Estimated by a model fitted to DFT

Task: estimate the estimated r2SCAN+rVV10 result for tetragonal TiAl(001) with a hexagonal Ti3Al(0001) overlayer.
Answer: interface separation energy 4.38 J m⁻²

Task: estimate the estimated r2SCAN+rVV10 result for cubic PtAl(110) with a tetragonal Mo5Si3(110) overlayer.
Answer: interface separation energy 4.04 J m⁻²

Q: What does estimated r2SCAN+rVV10 give for rhombohedral Fe2O3(10-11) with a tetragonal Li2CN2(101) overlayer?
A: The interface separation energy is 1.11 J m⁻².

Task: estimate the estimated r2SCAN+rVV10 result for tetragonal MgGeAs2(001) with a cubic GaSb(100) overlayer.
Answer: interface separation energy 2.48 J m⁻²

Q: What does estimated r2SCAN+rVV10 give for hexagonal Ti2AlC(0001) with a hexagonal Tl(10-10) overlayer?
A: The interface separation energy is 2.43 J m⁻².

Task: estimate the estimated r2SCAN+rVV10 result for rhombohedral SbI3(10-11) with a hexagonal Mg(10-11) overlayer (remark: this method failed a lab check: work of separation).
Answer: interface separation energy 1.01 J m⁻²

Q: What does estimated r2SCAN+rVV10 give for Fm-3m InTe(100) on Fmmm Rb2P3(111) (remark: this method failed a lab check: work of separation)?
A: The interface separation energy is 0.48 J m⁻².

Q: What does estimated r2SCAN+rVV10 give for Cu(001) bonded to zabuyelite-structured Li2CO3(001) (remark: this method failed a lab check: a work of adhesion's change between two substrates)?
A: The work of interfacial separation per unit area is 0.48 J m⁻².

Task: estimate the estimated r2SCAN+rVV10 result for hexagonal BaAgSb(10-10) with a cubic Li(110) overlayer (remark: this method failed a lab check: work of separation).
Answer: interface separation energy 0.8 J m⁻²

Q: What does estimated r2SCAN+rVV10 give for cubic YAg(100) with a tetragonal PdHg(101) overlayer?
A: The interface separation energy is 2.97 J m⁻².

Task: estimate the estimated r2SCAN+rVV10 result for cubic TmIn3(100) with a cubic Ir2P(111) overlayer.
Answer: interface separation energy 3.1 J m⁻²

Task: estimate the estimated r2SCAN+rVV10 result for cubic Ag(100) with a cubic NiMnSb(111) overlayer.
Answer: interface separation energy 2.28 J m⁻²

Task: estimate the estimated r2SCAN+rVV10 result for rhombohedral B(01-12) with a tetragonal ZrS(001) overlayer (remark: this method failed a lab check: work of separation).
Answer: interface separation energy 1.59 J m⁻²

Task: estimate the estimated r2SCAN+rVV10 result for P-3m1 Sc2C(0001) on Cmcm BaPdS2(110) (remark: this method failed a lab check: work of separation).
Answer: interface separation energy 3.19 J m⁻²

Q: What does estimated r2SCAN+rVV10 give for cubic PrMg2(100) with a hexagonal VB2(10-12) overlayer?
A: The interface separation energy is 3.84 J m⁻².

Task: estimate the estimated r2SCAN+rVV10 result for hexagonal Ru2B3(10-11) with a hexagonal Ti2GaN(0001) overlayer.
Answer: interface separation energy 6.01 J m⁻²

Task: estimate the estimated r2SCAN+rVV10 result for cubic Nb3Pt(111) with a cubic NdMg2(111) overlayer.
Answer: interface separation energy 3.17 J m⁻²

Task: estimate the estimated r2SCAN+rVV10 result for orthorhombic MoP2(111) with an orthorhombic Cr3C2(001) overlayer.
Answer: interface separation energy 3.83 J m⁻²

Q: What does estimated r2SCAN+rVV10 give for hexagonal BeO(10-10) with an orthorhombic Nb2C(100) overlayer (remark: this method failed a lab check: work of separation)?
A: The interface separation energy is 1.43 J m⁻².

Task: estimate the estimated r2SCAN+rVV10 result for hexagonal GaS(0001) with a cubic Nb3Sn(111) overlayer (remark: this method failed a lab check: work of separation).
Answer: interface separation energy 0.91 J m⁻²

Q: What does estimated r2SCAN+rVV10 give for Pna21 MgGeN2(010) on I41/amd TiO2(101)?
A: The interface separation energy is 1.12 J m⁻².

Q: What does estimated r2SCAN+rVV10 give for cubic YB6(111) with a cubic LiTl(111) overlayer?
A: The interface separation energy is 1.12 J m⁻².

Task: estimate the estimated r2SCAN+rVV10 result for cubic YRh2(110) with a hexagonal Sr(0001) overlayer.
Answer: interface separation energy 2.38 J m⁻²

Q: What does estimated r2SCAN+rVV10 give for hexagonal Be(10-11) with a tetragonal Pt2Si(101) overlayer?
A: The interface separation energy is 3.34 J m⁻².